Surrogate-model predictions

With ML-r²SCAN+rVV10, we obtain for I4/mcm Zr₂Si(101) on P6₃/mmc ScTe(101̄0) an interface separation energy of 1.12 J/m2. Calculations on Pnma ZrGe(010) on Fm-3m TbN(100) with ML-r²SCAN+rVV10 (remark: this method failed a lab check: work of separation) yield an interface separation energy of 1.92 J/m2. Calculations on P6₃/mmc Ta₂GaC(0001) on P6₃/mmc Hf(0001) with ML-r²SCAN+rVV10 yield an interface separation energy of 5.22 J/m2. Calculations on R3̄m PdCoO₂(0001) on Cmcm YSi(010) with ML-r²SCAN+rVV10 yield an interface separation energy of 4.59 J/m2.